About these data: all values are estimated by a machine-learned model of the named method and are neither calculated nor measured. Some random noise has been added.

Using ML-predicted DFT-HSE06, we find that the total vacancy-dopant binding energy for the vacancy-centred TeP3V cluster in diamond-cubic Ge (Fd-3m) (remark: all defects neutral) is about 6.84 eV.
According to ML-predicted DFT-HSE06, the incremental interstitial binding energy for an interstitial Co atom bound to the dopant-decorated vacancy S3V in diamond-cubic Ge (Fd-3m) (remark: all defects neutral) equals 2.2 eV.
The ML-predicted DFT-HSE06 number for the binding energy (positive if they attract) (between neutral defects) of beryllium on the molybdenum site paired with arsenic on the sulfur site (Be$_{\mathrm{Mo}}$–As$_{\mathrm{S}}$) in molybdenite (molybdenum disulphide) (P6$_3$/mmc) is about 0.7 eV.
The table lists the ML-predicted DFT-r2SCAN dopant segregation energy for an interface between Lu$_{5}$Si$_{3}$ (relaxed from COD 7222809) and Si(100) containing the Li_i defect (remark: an idealized interface) as -0.7 eV.
Question: For the Br–Ni complex (Br(Se)–Ni(Zn)) in zinc-blende ZnSe, what is the binding energy (neutral defects, energy released on pairing) in ML-predicted DFT-HSE06? Answer: 1.0 eV.
The value we adopt for the ML-predicted DFT-r2SCAN interfacial dopant segregation energy of the NbIr/Si(100) heterointerface hosting a single Be atom replacing Si (remark: an idealized interface) is about -3.2 eV.
If you need the binding energy (positive if they attract) (between neutral defects) for Scᵢ–Sc_{Sn} in rutile tin(IV) oxide (P4₂/mnm), ML-predicted DFT-HSE06 gives about 3.72 eV.
In this work, the interstitial detachment energy (cost of moving the added interstitial far from the cluster, all species neutral) for the Al interstitial bound to the dopant-decorated vacancy Si2V in α-germanium at the ML-predicted DFT-HSE06 level is 5.6 eV.
Density functional theory with ML-predicted DFT-r2SCAN puts the relaxed separation work (lower of the values for leaving the impurity on the film or on the substrate) for a layer of Au(001) on a substrate of HfGeO$_{4}$(001) (scheelite structure) with a sheet density of 6.8e14 H atoms per cm² sandwiched between them (remark: not checked against measurements) at 0.29 J m⁻².
Within the ML-predicted DFT-r2SCAN approximation, the energy of segregation (dopant at the optimal interface site minus dopant in the semiconductor) for Mg on the Si sublattice placed at the YB$_{2}$-on-Si(100) interface (remark: an idealized interface) takes the value -2.49 eV.
For the binding energy of the complex (neutral defects, positive if bound) of a Cr–O defect pair (Cr_C–Oᵢ) in diamond (carbon), ML-predicted DFT-HSE06 yields about 2.9 eV.
When the (Ni_i + Zn_Ce) complex in fluorite CeO2 is treated with ML-predicted DFT-HSE06, the binding energy E_b (positive if bound) for neutral pair from neutral constituents is about 4.9 eV.
The short answer is that the ML-predicted DFT-HSE06 association energy (> 0 is attractive) for neutral defects for Bi on N's site next to Ru on B's site in h-BN (P63/mmc) is 4.7 eV.
For the incremental binding energy (separate cluster and interstitial minus the combined complex, all neutral) for the defect in α-germanium made by adding Zn at an interstitial site to the S3V cluster, the ML-predicted DFT-HSE06 value is about 2.6 eV.
The complex binding energy for neutral pair from neutral constituents (energy released on pairing) obtained with ML-predicted DFT-HSE06 for a carbon-on-oxygen substitution paired with a vanadium-on-germanium substitution in rutile GeO2 (P42/mnm) is 1.7 eV.
